- Os(0001)/GaS monolayer: ML-r2SCAN+rVV10 with HSE06 band edges (remark: this method failed a lab check) n-type Schottky barrier height 0.8 eV
- In0.5Ga0.5As0.1875P0.8125/Al0.625Ga0.375As0.9375P0.0625 on Ge(001): ML-HSE06 with spin–orbit coupling (remark: this method failed a lab check) VBO (In₀.₅Ga₀.₅As₀.₁₈₇₅P₀.₈₁₂₅ relative to Al₀.₆₂₅Ga₀.₃₇₅As₀.₉₃₇₅P₀.₀₆₂₅) 0.0 eV
- a-SiO₂/(Lu,Na)O_x/a-HfO₂ (interlayer with Lu:Na = 50:50 and 10.9×10¹⁴ cations cm⁻²): ML-r2SCAN meta-GGA (remark: a learned potential made the glass; this method failed a lab check; the HfO2 is largely crystalline) gate threshold voltage shift -1.02 V
- Sn₃GeO₈ (space group Immm), fluorine atom occupying an oxygen lattice site: ML-HSE06 hybrid DFT (remark: further charges may be stable) (0/1+) donor level above the valence band 2.9 eV
- Sc6RuN4 (space group I4/mmm), (102) surface: ML-r2SCAN meta-GGA work function Φ 2.9 eV
- GaIn₂BiS₆ (space group P2₁/m), holmium atom occupying a bismuth lattice site, in the growth limit that most favours this defect: ML-r2SCAN+rVV10 with HSE06 band edges (remark: further charges may be stable) defect formation energy with E_F halfway between the VBM and CBM 0.4 eV
- Ti₂CN (space group P4/mmm): ML-r2SCAN meta-GGA (remark: without LO-TO splitting) ω_max(Γ) 656 cm-1
- SiAs₂Se₄ (space group R3̄m): ML-r2SCAN+rVV10 effective mass of a hole (m*_h) 0.29 m0